Ca₂NpS₆Tl₃ (C2/m) by ML-r²SCAN+rVV10 => mean electron mass 6.1 electron masses
CuNaO₃PS (I4/mcm) by ML-DFT (r2SCAN) => mean electron mass 6.5 electron masses